Predictions of a model fitted to DFT for known or invented materials:

ML-HSE06 run on double perovskite tricalcium tellurate, substitutional Cl impurity at the O site (remark: further charges may be stable) finished: transition level above valence band (0/-1) = 4.07 eV
ML-r²SCAN run on Tl₃La₂AcS₆ (thallium lanthanum actinium sulfide) (space group C2/m), neutral Tl vacancy defect, Tl-rich finished: formation energy = 1.76 eV
ML-r²SCAN+rVV10 run on Cs₂Rb₄Zn₂BiSb₅ (space group P2₁/m) finished: hole mass = 1.13 m_e
ML-r²SCAN run on ZnCrIrS₄ (zinc chromium iridium sulfide) (space group Imma) finished: predicted band gap = 1.17 eV